# Output of a DFT surrogate for possibly hypothetical materials

Task: estimate the ML-r²SCAN+rVV10 with HSE06 band edges result for t-ZrO2 (100) on top of rhombohedral B6P (10-11).
Answer: valence band offset of ZrO2 with respect to B6P -2.45 eV

Q: What does ML-r²SCAN+rVV10 with HSE06 band edges give for monolayer WSe2 in contact with Au (111) (remark: this method failed a lab check)?
A: The n-type Schottky barrier height is 0.93 eV.

Q: What does ML-r²SCAN give for Ca4IrO6 (R-3c, rhombohedral)?
A: The average electron effective mass is 5.1 m_e.

Q: What does ML-r²SCAN with hybrid band edges give for amorphous Si2Nb2O9 on GaAs (remark: a learned potential made the glass; this method failed a lab check)?
A: The conduction band offset of Si2Nb2O9 with respect to GaAs is 1.05 eV.

Q: What does ML-r²SCAN+rVV10 give for the (001) face of Ba8As3P2 (P2/m, monoclinic)?
A: The surface formation energy is 0.45 J m⁻².

Q: What does ML-r²SCAN give for Fe3Sb2Au5F27 (P21/c)?
A: The hole effective mass is 14.0 m_e.

Q: What does ML-r²SCAN with HSE06 band edges give for ScZn12 on Si (111), with interfacial P (remark: this method failed a lab check)?
A: The n-type Schottky barrier height is 0.33 eV.

Task: estimate the ML-r²SCAN result for the (001) face of MnPt2 (Immm, orthorhombic).
Answer: surface formation energy 1.98 J m⁻²

Task: estimate the ML-r²SCAN+rVV10 result for Ta (110) on top of thortveitite-type Sc2Si2O7 (110) (remark: this method failed a lab check).
Answer: work of separation W_sep 1.62 J m⁻²

Q: What does ML-r²SCAN+rVV10 with HSE06 band edges give for monolayer WSe2 in contact with Ti2CCl2 (remark: this method failed a lab check)?
A: The n-type Schottky barrier height is 1.25 eV.

Q: What does ML-HSE06 + SOC give for the Hg0.0625Cd0.9375S/Al0.4375Ga0.5625As heterojunction grown on ZnTe(001) (remark: this method failed a lab check)?
A: The conduction band offset of Al0.4375Ga0.5625As with respect to Hg0.0625Cd0.9375S is 0.54 eV.

Q: What does ML-r²SCAN give for KAl2PSe2 (P-4m2, tetragonal)?
A: The average electron effective mass is 0.39 m_e.

Q: What does ML-r²SCAN+rVV10 give for amorphous Si-W-O (cation ratio Si:W = 92:8) (remark: a learned potential made the glass)?
A: The elastic modulus is 63 GPa.

Task: estimate the ML-r²SCAN result for Ga7Pd3 (C2/m, monoclinic).
Answer: bulk elastic modulus 99 GPa

Q: What does ML-r²SCAN+rVV10 give for a rock-salt NbN (100)/cubic CdS (110) stack (remark: this method failed a lab check)?
A: The work of separation W_sep is 0.95 J m⁻².

Q: What does ML-r²SCAN and r²SCAN+rVV10 give for RbBSe3 (P2_1/c, monoclinic)?
A: The static k value is 7.7.

Q: What does ML-r²SCAN give for BaBON (P2_1/c, monoclinic) (remark: without LO-TO splitting)?
A: The top zone-centre optical mode is 1415 cm-1.

Q: What does ML-r²SCAN give for SmNb2Al10Fe6Ni2 (Pmmm, orthorhombic)?
A: The modulus of rigidity is 87 GPa.

Task: estimate the ML-HSE result for MgN2Si (P4/mmm, tetragonal).
Answer: estimated band gap 2.71 eV

Task: estimate the ML-r²SCAN+rVV10 with HSE06 band edges result for Os(0001) on LaPO4(010) (monazite structure).
Answer: n-type Schottky barrier height 3.80 eV

Task: estimate the ML-r²SCAN result for AlSnSe2 (I4/mcm, tetragonal).
Answer: formation energy per atom -0.63 eV per atom

Task: estimate the ML-r²SCAN result for CoPd7Se8 (Pmm2, orthorhombic).
Answer: modulus of rigidity 23.6 GPa

Q: What does ML-r²SCAN+rVV10 give for amorphous gallium aluminum tantalum oxide (Ga0.59Al0.29Ta0.12O1.62) (remark: a learned potential made the glass)?
A: The elastic modulus is 120 GPa.

Q: What does ML-r²SCAN on a learned potential's paths give for Nb migration by the interstitial mechanism in Nb3Ga2 (P4/mbm) (path: the easiest)?
A: The Em is 0.39 eV.